Estimated by a model fitted to DFT

| Compound | Space group | System | Theory | Migration barrier [eV] |
|---|---|---|---|---|
| InP | F-43m | Pt migration by the interstitial mechanism, zinc-blende, charge 0 | ML-predicted r²SCAN | 0.7 |
| ZnTe | #216 | diffusion of interstitial silicon, zinc-blende, q=0 | ML-estimated r²SCAN | 0.55 |
| ZrSiO₄ | #141 | diffusion of interstitial tin, zircon-type, q=+4 | surrogate HSE06 | 1.25 |
| In2O3 | Ia-3 | Ta migration by the vacancy mechanism, bixbyite, on In's site, paired with a vacancy of In, charge -1 | ML-r²SCAN | 3.05 |
| SiC | #216 | vacancy-assisted diffusion of substitutional indium on silicon sites, 3C, q=+1 | ML-estimated r²SCAN | 6.11 |
| MgO | #225 | diffusion of interstitial sodium, rock-salt, q=+1 | surrogate HSE06 | 1.16 |
| GeO₂ | #136 | diffusion of interstitial platinum, rutile, q=+2 | ML-r²SCAN | 1.14 |
| Al₂O₃ | #12 | diffusion of interstitial nitrogen, θ-phase, q=+3 | ML-estimated r²SCAN | 1.27 |
| La2O3 | P-3m1 | Br migration by the interstitial mechanism, hexagonal, charge +3 | ML-predicted r²SCAN | 1.51 |
| SnO | #129 | diffusion of interstitial molybdenum, tetragonal, q=+2 | surrogate HSE06 | 1.07 |
| ZnSe | F-43m | Co migration by the interstitial mechanism, zinc-blende, charge +1 | surrogate r²SCAN | 0.43 |
| YF₃ | #62 | diffusion of interstitial palladium, orthorhombic, q=0 | ML-predicted r²SCAN | 0.66 |
| LaAlO₃ | #167 | diffusion of interstitial tungsten, rhombohedral, q=0 | ML-estimated r²SCAN | 1.51 |
| LiTaO₃ | #161 | diffusion of interstitial sulfur, rhombohedral, q=0 | ML-r²SCAN | 0.72 |
| ZrO2 | P42/nmc | Au migration by the interstitial mechanism, tetragonal, charge +1 | estimated r²SCAN | 1.5 |
| ZnS | #216 | diffusion of interstitial copper, zinc-blende, q=0 | ML-HSE06 | 0.41 |
| C | Fd-3m | Y migration by the vacancy mechanism, diamond-cubic, on C's site, paired with a vacancy of C, charge -1 | surrogate r²SCAN | 9.53 |
| Si | #227 | diffusion of interstitial cobalt, diamond-cubic, q=-1 | ML-predicted HSE06 | 0.35 |
| SrTiO₃ | #140 | diffusion of interstitial hydrogen, tetragonal, q=-1 | ML-predicted r²SCAN | 0.91 |
| W | #229 | vacancy-assisted diffusion of substitutional fluorine on tungsten sites, bcc | ML-predicted r²SCAN | 1.68 |
| GaP | F-43m | N migration by the interstitial mechanism, zinc-blende, charge +1 | ML-r²SCAN | 1.43 |
| TaN | #187 | vacancy-assisted diffusion of substitutional gold on nitrogen sites, WC-type | estimated r²SCAN | 4.44 |
| CaF₂ | #225 | diffusion of interstitial molybdenum, fluorite-type, q=+4 | estimated r²SCAN | 2.47 |
| GaN | #186 | diffusion of interstitial molybdenum, wurtzite, q=+1 | ML-HSE06 | 1.43 |
| HfSiO₄ | #141 | vacancy-assisted diffusion of substitutional chlorine on oxygen sites, zircon-type, q=-1 | estimated HSE06 | 4.61 |
| NiSi | #62 | vacancy-assisted diffusion of substitutional aluminum on silicon sites, orthorhombic | ML-r²SCAN | 1.7 |
| AlAs | #216 | vacancy-assisted diffusion of substitutional lithium on aluminum sites, zinc-blende, q=-5 | ML-HSE06 | 1.75 |
| MoS₂ | #194 | diffusion of interstitial chlorine, bulk 2H, q=-1 | ML-estimated HSE06 | 0.96 |
| BAs | #216 | diffusion of interstitial chromium, zinc-blende, q=+2 | estimated r²SCAN | 2.06 |
| Cu₂O | #224 | diffusion of interstitial ruthenium, cuprite, q=+1 | ML-predicted HSE06 | 0.97 |
| Ge | Fd-3m | Mn migration by the interstitial mechanism, diamond-cubic, charge +1 | ML-r²SCAN | 0.34 |
| BeO | #186 | diffusion of interstitial tantalum, wurtzite, q=0 | surrogate r²SCAN | 1.88 |